Estimated by a model fitted to DFT

Ta (110)/Ni3Sn4 (20-1) | surrogate r²SCAN+rVV10 | work per unit area to separate the interface into two free surfaces 3.32 J/m^2
RbCl (110)/UO3 (110) | surrogate r²SCAN+rVV10 | work per unit area to separate the interface into two free surfaces 0.52 J/m^2
Cmcm HfGe2(021) on Fm-3m ZrN(100) | surrogate r²SCAN+rVV10 | work per unit area to separate the interface into two free surfaces 1.73 J/m^2
SiO2 (100) (rutile structure)/CuZn (110) interface | surrogate r²SCAN+rVV10 (remark: this method failed a lab check: a work of adhesion's change between two substrates) | reversible work per unit area to separate the interface into two free surfaces 0.28 J/m^2
Pt3Te4 (0001)/MoSi2 (110) | surrogate r²SCAN+rVV10 | work per unit area to separate the interface into two free surfaces 1.26 J/m^2
Pnma NiSi(001) on P63/mmc Re(0001) | surrogate r²SCAN+rVV10 | work per unit area to separate the interface into two free surfaces 4.21 J/m^2
Fm-3m HoTe(100) on Pbcn FeAl3Si2(001) | surrogate r²SCAN+rVV10 | work per unit area to separate the interface into two free surfaces 1.74 J/m^2
Ta (110)/Pt3Si (10-1) | surrogate r²SCAN+rVV10 | work per unit area to separate the interface into two free surfaces 4.44 J/m^2
PtCoO2 (11-20)/Ca2GeO4 (101) | surrogate r²SCAN+rVV10 (remark: this method failed a lab check: work of separation) | work per unit area to separate the interface into two free surfaces 1.53 J/m^2
Ni3Ge (100)/Mo2N (001) | surrogate r²SCAN+rVV10 | work per unit area to separate the interface into two free surfaces 4.04 J/m^2
P-3m1 Ta2C(0001) on Fdd2 Y3Ge5(001) | surrogate r²SCAN+rVV10 | work per unit area to separate the interface into two free surfaces 3.59 J/m^2
TiGe2 (010)/Ga (100) | surrogate r²SCAN+rVV10 | work per unit area to separate the interface into two free surfaces 1.68 J/m^2
SmRh (111)/SiC2N4 (111) | surrogate r²SCAN+rVV10 (remark: this method failed a lab check: work of separation) | work per unit area to separate the interface into two free surfaces 1.9 J/m^2
InTe (111)/TiGa3 (112) | surrogate r²SCAN+rVV10 | work per unit area to separate the interface into two free surfaces 1.14 J/m^2
ThCl4 (001)/Ba3In2O6 (001) | surrogate r²SCAN+rVV10 | work per unit area to separate the interface into two free surfaces 0.77 J/m^2
Im-3m Na(110) on I41/amd YSi2(103) | surrogate r²SCAN+rVV10 | work per unit area to separate the interface into two free surfaces 0.99 J/m^2
BaCu4S3 (011)/Th2N2Te (103) | surrogate r²SCAN+rVV10 | work per unit area to separate the interface into two free surfaces 1.18 J/m^2
Fm-3m NaF(100) on Fd-3m Ca2Ta2O7(100) | surrogate r²SCAN+rVV10 | work per unit area to separate the interface into two free surfaces 0.35 J/m^2
Nb3Ge (100)/Nb3Sn (110) | surrogate r²SCAN+rVV10 | work per unit area to separate the interface into two free surfaces 4.78 J/m^2
In (110)/LuPd (100) | surrogate r²SCAN+rVV10 | work per unit area to separate the interface into two free surfaces 2.62 J/m^2
TiSi2 (111) (C49 structure)/Zr (0001) interface | surrogate r²SCAN+rVV10 (remark: this method has passed no lab check, and failed one on pairs that react) | reversible work per unit area to separate the interface into two free surfaces 3.9 J/m^2
PtSe2 (0001)/ThTe (110) | surrogate r²SCAN+rVV10 | work per unit area to separate the interface into two free surfaces 1.35 J/m^2
Pm-3m Ti3AlN(100) on C2/m BiSe2(100) | surrogate r²SCAN+rVV10 (remark: this method failed a lab check: work of separation) | work per unit area to separate the interface into two free surfaces 2.85 J/m^2
Fm-3m CaO(100) on Pna21 ZnSiN2(100) | surrogate r²SCAN+rVV10 | work per unit area to separate the interface into two free surfaces 1.2 J/m^2
AlF3 (11−20) (rhombohedral trifluoride type)/Bi (0001) interface | surrogate r²SCAN+rVV10 (remark: this method failed a lab check: a work of adhesion's change between two substrates) | reversible work per unit area to separate the interface into two free surfaces 0.21 J/m^2
Th (111)/RbHoO2 (0001) | surrogate r²SCAN+rVV10 (remark: this method failed a lab check: work of separation) | work per unit area to separate the interface into two free surfaces 0.25 J/m^2
Ir (111)/LiPb (11-20) | surrogate r²SCAN+rVV10 | work per unit area to separate the interface into two free surfaces 2.72 J/m^2
Pnma IrGe(001) on P-3m1 Ge2As2Te5(0001) | surrogate r²SCAN+rVV10 (remark: this method failed a lab check: work of separation) | work per unit area to separate the interface into two free surfaces 0.93 J/m^2
TiB2 (0001)/CdAs2 (100) | surrogate r²SCAN+rVV10 (remark: this method failed a lab check: work of separation) | work per unit area to separate the interface into two free surfaces 3.4 J/m^2
DyCl3 (021)/LaYO3 (110) | surrogate r²SCAN+rVV10 | work per unit area to separate the interface into two free surfaces 0.79 J/m^2
P63mc AlN(0001)A on Pnnm FeAs2(001) | surrogate r²SCAN+rVV10 | work per unit area to separate the interface into two free surfaces 2.24 J/m^2
Pnma NdRhO3(100) on P63mc GaN(11-20) | surrogate r²SCAN+rVV10 | work per unit area to separate the interface into two free surfaces 2.02 J/m^2